At the ML-r2SCAN meta-GGA level, amorphous SiO$_{2}$/HfO$_{2}$ with a mixed-oxide dipole layer (50% Al, 50% Sm, 3.6×10¹⁴ cations/cm²) (remark: a learned potential made the glass; this method failed a lab check; the HfO2 is largely crystalline) shows a threshold-voltage change (ΔV$_{TH}$) of -0.253 V.
At the ML-r2SCAN meta-GGA level, amorphous SiO2/HfO2 with an oxide layer of 75% Ge and 25% Ga (remark: a learned potential made the glass; this method failed a lab check; the HfO2 is largely crystalline) shows a threshold-voltage change (ΔV$_{TH}$) of -0.006 V.
At the ML-r2SCAN meta-GGA level, an amorphous SiO$_{2}$/HfO$_{2}$ gate stack with 10.9×10¹⁴ cations/cm² in its TmO_x dipole layer (remark: a learned potential made the glass; this method failed a lab check; the HfO2 is largely crystalline) shows a threshold-voltage change (ΔV$_{TH}$) of -0.244 V.
At the ML-r2SCAN meta-GGA level, amorphous SiO2/HfO2 with an oxide layer of Y (remark: a learned potential made the glass; this method failed a lab check; the HfO2 is largely crystalline) shows a threshold-voltage change (ΔV$_{TH}$) of -0.389 V.